Surrogate-model predictions

According to surrogate r²SCAN+rVV10, Ta(110) on Sr-ended SrMoO3(001) (cubic perovskite structure) (remark: this method has passed no lab check, and failed one on pairs that react) has an interfacial work of separation of 1.74 J m⁻².
According to surrogate r²SCAN+rVV10, a film of cubic ThTe(100) on cubic V3Sn(100) has an interfacial work of separation of 3.31 J m⁻².
According to surrogate r²SCAN+rVV10, a film of orthorhombic Co2Si(100) on cubic KI(110) (remark: this method failed a lab check: work of separation) has an interfacial work of separation of 0.85 J m⁻².
According to surrogate r²SCAN+rVV10, Pnma PtGe(001) on Fm-3m Pd(110) has an interfacial work of separation of 3.75 J m⁻².
At the surrogate r²SCAN+rVV10 level, a film of hexagonal VB2(10-11) on hexagonal NbB2(10-11) shows an interfacial work of separation of 2.57 J m⁻².
At the surrogate r²SCAN+rVV10 level, a film of orthorhombic Y4C5(010) on cubic RuAl(100) shows an interfacial work of separation of 4.25 J m⁻².
According to surrogate r²SCAN+rVV10, a film of hexagonal Zr5Si3(0001) on hexagonal WS2(0001) (remark: this method failed a lab check: work of separation) has an interfacial work of separation of 1.25 J m⁻².
According to surrogate r²SCAN+rVV10, a film of trigonal Te(10-10) on cubic MnS(100) has an interfacial work of separation of 0.44 J m⁻².
According to surrogate r²SCAN+rVV10, I-42m Cu2CdGeTe4(001) on R-3m RbSmS2(10-14) has an interfacial work of separation of 0.57 J m⁻².
According to surrogate r²SCAN+rVV10, a film of tetragonal NbAs(103) on cubic YMg(110) has an interfacial work of separation of 2.46 J m⁻².
According to surrogate r²SCAN+rVV10, a film of monoclinic HfTe3(001) on cubic CdS(100) (remark: this method failed a lab check: work of separation) has an interfacial work of separation of 0.33 J m⁻².
At the surrogate r²SCAN+rVV10 level, Tl(0001) on top of BeO(11−20) (remark: this method failed a lab check: a work of adhesion's change between two substrates) shows an interfacial work of separation of 0.39 J m⁻².